# Output of a DFT surrogate for real and hypothetical materials

When AlHP2SeZn2 (P2/m) is calculated with ML-r2SCAN, the predicted band gap is 1.8 eV.
When N_O in benitoite-type BaO9Si4 is calculated with ML-HSE06 (remark: further charges may be stable), the transition level above valence band (0/-1) is 2.1 eV.
When Ta–P–O–N glass (27.9 at.% Ta, 1.5 at.% P, 65 at.% O and 5.6 at.% N) is calculated with ML-r2SCAN+rVV10 (remark: a learned potential made the glass), the Young's modulus is 98 GPa.
When Ta22.2Ge5Ti2.4O70.4 glass is calculated with ML-r2SCAN+rVV10 (remark: a learned potential made the glass), the formation energy is -2.8 eV/atom.
When Hf(0001) on ZnWO4(010) (wolframite structure) is calculated with ML-r2SCAN+rVV10 with HSE06 band edges, the electron barrier is 0.4 eV.
When AsLaO4 (P2_1/c) is calculated with ML-HSE06, the predicted band gap is 6.4 eV.
We ran ML-r2SCAN+rVV10 on Te28.7Sn4.7O66.7 glass (remark: a learned potential made the glass) and found that its Young's modulus is 49 GPa.
We ran ML-r2SCAN+rVV10 on an YB2(11-20) [P6/mmm]/TiSi2(010) [Fddd] stack, fit 2 (remark: this method failed a lab check) and found that its work of separation is 2.8 J/m².
When Hf–Si–O–N glass (30.9 at.% Hf, 4.6 at.% Si, 51.6 at.% O and 12.9 at.% N) is calculated with ML-r2SCAN with HSE06's shift (remark: a learned potential made the glass; this method failed a lab check), the predicted Tauc gap is 4.1 eV.
When CuGaN glass (atomic ratio Cu:Ga:N = 76:16:8) is calculated with ML-r2SCAN (remark: a learned potential made the glass), the density is 8.0 g/cm³.
When the (20-1) surface of Rb2Hg(CO3)2 (C2/m) (from the bulk band edges) is calculated with ML-HSE06, the ionization potential is 6.2 eV.
We ran ML-r2SCAN+rVV10 on a bilayer of PdSeS (remark: this method failed a lab check) and found that its work of separation is 0.41 J/m².
We ran ML-r2SCAN on BaCuIr2 (R3m) and found that its bulk modulus is 97 GPa.
When V_Se^0 in AlCeLiSbSe2Sr (R-3m) (selenium chemical potential at its upper limit) is calculated with ML-r2SCAN, the formation energy is 5.1 eV.
When an As2Se3(010) [P2_1/c]/Pt6Si5(001) [P2_1/m] stack is calculated with ML-r2SCAN+rVV10 (remark: this method failed a lab check), the work of separation is 1.2 J/m².
When Mg21.7Si11Ta6.7O60.6 glass is calculated with ML-r2SCAN (remark: a learned potential made the glass), the formation energy is -2.9 eV/atom.
When Y5RhAu9 (I4) is calculated with ML-r2SCAN, the bulk modulus is 108 GPa.
When the NaBr(110) [Fm-3m]/MgF2(110) [P4_2/mnm] interface, fit 3 is calculated with ML-r2SCAN+rVV10 with HSE06 band edges, the valence offset (film less substrate) is 3.7 eV.
We ran ML-r2SCAN+rVV10 on amorphous Zn49Zr47Ge4 oxide (remark: a learned potential made the glass) and found that its formation energy is -2.8 eV/atom.
When Ni9Ir4Ru8 (R-3c) is calculated with ML-r2SCAN, the plasma frequency is 3.6 eV.
When SbTeSe glass (atomic ratio Sb:Te:Se = 25:61:14) is calculated with ML-r2SCAN with HSE06's shift (remark: a learned potential made the glass; this method failed a lab check), the predicted Tauc gap is 0.6 eV.
When AlFe10Ir9Ni2Y (R-3m) is calculated with ML-r2SCAN, the plasma frequency is 2.6 eV.
We ran ML-r2SCAN+rVV10, quasi-harmonic to first order on MoO24Sc12W (P-43m) and found that its mean linear thermal expansion at 300 K by r2SCAN is 8 10⁻⁶/K.
When interstitial Nb in Li2TaNbO6 (R3) is calculated with ML-r2SCAN with HSE06 band edges (remark: further charges may be stable), the transition level above valence band (+1/0) is 4.3 eV.